Surrogate-model predictions

We ran ML-predicted HSE06 on the Br_N-Ge_Ga complex in wurtzite GaN (space group P63mc) (remark: shallow levels aren't counted) and found that its ε(+3/+1) referenced to the valence band edge is 2.12 eV.

We ran surrogate HSE06 on a single Ga atom replacing Al with substitutional As on the N site as its nearest neighbour in w-AlN (remark: shallow levels aren't counted) and found that its +3/+2 charge-state transition energy above the VBM is 0.48 eV.